- tetragonal DyNiSb$_3$ (I4mm, no. 107): ML-r2SCAN heat of formation with spin-orbit effects included -0.51 eV/atom
- rhombohedral La$_3$Pt$_8$Te (R3m, no. 160): ML-r2SCAN heat of formation with spin-orbit effects included -0.99 eV/atom